Estimated by a model fitted to DFT

| formula | space group | system | theory | remark | result |
|---|---|---|---|---|---|
| α-Al2O3 | R-3c | Be on Al's site next to Si on Al's site | surrogate HSE06 | shallow levels aren't counted | donor level (0/+1) above Ev 0.78 eV |
| rutile SnO2 | No. 136 | pair made of a Cl interstitial and a F-for-O substitution | surrogate HSE06 | shallow levels aren't counted | transition level (0/+2) above Ev 2.79 eV |
| monoclinic ZrO2 | No. 14 | pair made of a Sr-for-Zr substitution and a Na-for-Zr substitution | ML-predicted HSE06 | shallow levels aren't counted | acceptor level (-1/0) above Ev 0.67 eV |
| GaN (gallium nitride) | - | pair made of a Cl-for-N substitution and an As-for-N substitution | ML-estimated HSE06 | - | binding energy of the complex for neutral pair from neutral constituents (positive if bound) 0.15 eV |